Surrogate-model predictions

We ran ML-predicted r2SCAN+rVV10 on a film of trigonal ZrTe2(0001) on tetragonal Y2BiO2(101) and found that its ideal work of separation (W_sep) is 0.85 J/m2.
When P6/mmm YGa2(10-11) on Cmcm Pd3S(001) is calculated with ML-predicted r2SCAN+rVV10, the ideal work of separation (W_sep) is 2.87 J/m2.